Machine-learning estimates, not calculations

ML-HSE06 predicts that the Cr_C substitutional defect directly beside the O_C substitutional defect in 4H-SiC has a complex binding energy, Cr_C(0) + O_C(+2) → Cr_C–O_C(+2) of 0.68 eV.
estimated HSE06 predicts that In on the Hf sublattice paired with one La atom in place of a host Hf atom at nearest-neighbour distance in monoclinic HfO2 (remark: shallow levels aren't counted) has an energy of the +1/0 transition above the valence band top of 0.35 eV.
ML-estimated HSE06 predicts that a single Li interstitial paired with a single Li atom replacing Al at nearest-neighbour distance in wurtzite AlN (P63mc) has a binding energy (positive if they attract) (Li_Al(0) + Li_i(+1) → Li_Al–Li_i(+1)) of 0.85 eV.
ML-predicted r2SCAN gives Co_int [+3] in MgO (rock-salt) a migration energy of 0.93 eV.
ML-r2SCAN predicts that Mn hopping via vacancies in Ti (P63/mmc) (hcp, on Ti's site, paired with a vacancy of Ti) has a hopping barrier for long-range diffusion of 0.73 eV.
ML-predicted HSE06 predicts that a complex of substitutional Ag on the Ga sublattice and a Na_i interstitial in α-GaN (remark: shallow levels aren't counted) has a ε(+1/0) referenced to the valence band edge of 0.44 eV.
ML-predicted HSE06 gives the nearest-neighbour configuration of a single Ti atom replacing Sn and Na on the Sn sublattice in alpha-SnO a defect-pair binding energy for Na_Sn(-1) + Ti_Sn(0) → Na_Sn–Ti_Sn(-1) of 0.02 eV.
estimated r2SCAN predicts that Al-site Bi with an adjacent Al vacancy in Al (Fm-3m) (fcc) has a hopping barrier for long-range diffusion of 0.97 eV.
estimated HSE06 predicts that Cd in interstitial configuration in the +1 charge state in SiGe, ordered as zinc blende (the real alloy is random) has an activation energy for migration of 0.71 eV.
ML-predicted HSE06 predicts that the V_N defect paired with Br at a site normally held by N at nearest-neighbour distance in BN (F-43m) has a binding energy (positive if they attract) (Br_N(0) + v_N(-1) → Br_N–v_N(-1)) of 2.88 eV.
estimated hybrid DFT (HSE06) predicts that interstitial Cu next to interstitial vanadium (V, which isn't a vacancy) in HfSiO4 (I41/amd) has a complex binding energy (positive means attraction) for Cu_i^+ + vanadium_i^+ → (Cu_i–vanadium_i)^2+ of 0.21 eV.
estimated HSE06 gives the Li_i-N_i complex in θ-Al2O3 (C2/m) (remark: shallow levels aren't counted) a +2/+1 charge-state transition energy above the VBM of 1.67 eV.
ML-HSE06 predicts that the W-on-In substitution as a nearest neighbour of Fe substituting for Ga in In0.5Ga0.5As, with In and Ga in alternate (001) planes (the real alloy is mostly random) (remark: shallow levels aren't counted) has a transition level below conduction band (+2/+1) of 0.28 eV.
estimated HSE gives a defect pair of an interstitial Cr atom and an interstitial vanadium atom in Si-I (remark: shallow levels aren't counted) a transition level above valence band (+1/0) of 1.06 eV.
ML-predicted HSE06 predicts that a complex of a Sc_Hf substitution and an extra, interstitial N atom in Hf0.5Zr0.5O2 in hafnia's polar orthorhombic form, with Hf and Zr in alternate (001) planes (remark: shallow levels aren't counted) has a ε(0/-2) referenced to the valence band edge of 2.81 eV.
ML-HSE06 predicts that Ti substituting for Ga next to a H atom at an interstitial site in β-Ga2O3 (C2/m) has a binding energy (attraction positive) for Ti_Ga(+1) + H_i(+1) → Ti_Ga–H_i(+2) of -0.39 eV.
ML-estimated HSE06 predicts that one N atom in an interstitial position with one Mn atom in place of a host Zr atom as its nearest neighbour in baddeleyite (ZrO2) has a binding energy for Mn_Zr(-2) + N_i(-2) → Mn_Zr–N_i(-4) of -0.55 eV.
ML-r2SCAN gives O in interstitial configuration in the -2 charge state in Ge (Fd-3m) (diamond-cubic) a kinetic barrier to long-range diffusion of 1.19 eV.
ML-estimated HSE06 predicts that a single Ti atom replacing La in the first coordination shell of one Mg atom in place of a host La atom in hexagonal La2O3 has a complex binding energy with E_F at the conduction band's bottom of 0.1 eV.
ML-estimated HSE06 predicts that vanadium at an interstitial site paired with a substitutional Mo atom in cubic carbon (Fd-3m) has an E_bind for (Mo_C–vanadium_i)•• from Mo_C• + vanadium_i• (positive if bound) of 1.13 eV.
surrogate HSE06 predicts that the nearest-neighbour pair of an empty Ga lattice site and the Ga vacancy in InGaZnO4 (P2/m) (an ordered alloy) (remark: shallow levels aren't counted) has a -1/-2 thermodynamic level (from VBM) of 1.76 eV.
ML-estimated HSE06 predicts that the 0 state of interstitially diffusing Pt in zinc-blende BAs has a migration barrier of 1.15 eV.
ML-HSE06 predicts that Mg on La's site next to interstitial C in rhombohedral LaAlO3 (R-3c) has a fixed-charge binding energy for Mg_La(-1) + C_i(+4) → Mg_La–C_i(+3) of 2.37 eV.
ML-predicted HSE06 gives a nearest-neighbor pair of a Se_S substitution and Be replacing a W atom in bulk 2H-WS2 (remark: shallow levels aren't counted) a transition level for -2/-3 relative to the VBM of 1.12 eV.
ML-estimated r2SCAN gives Co_int carrying total charge +1 in garnet Y3Al5O12 a migration energy of 0.69 eV.
ML-estimated HSE06 predicts that the nearest-neighbour pair of an extra H atom between lattice sites and a single Cl interstitial in zinc-blende AlAs has a binding energy for E_F pinned at the conduction band's bottom of -0.02 eV.
estimated r2SCAN gives C migration by the interstitial mechanism in GaAs (F-43m) (zinc-blende, charge -1) an activation energy for migration of 0.85 eV.
estimated HSE06 predicts that the C_O-O_i pair in α-quartz SiO2 (P3221) (remark: shallow levels aren't counted) has a transition level above valence band (0/-1) of 5.16 eV.
estimated HSE06 gives Si on the O site beside As on the O site in rutile SnO2 an association energy for As_O(-1) + Si_O(0) → As_O–Si_O(-1) of 1.68 eV.
ML-predicted HSE06 gives a N interstitial beside P on the Zn site in zinc-blende ZnSe (F-43m) (remark: shallow levels aren't counted) a +2/+1 charge-state transition energy above the VBM of 0.05 eV.
ML-predicted HSE06 gives Si on In's site next to Y on In's site in bixbyite In2O3 an association energy for Si_In(+1) + Y_In(0) → Si_In–Y_In(+1) of 0.19 eV.
surrogate HSE06 predicts that interstitial platinum diffusion in LiTaO3 (R3c) (rhombohedral, charge +2) has a rate-limiting migration barrier of 2.17 eV.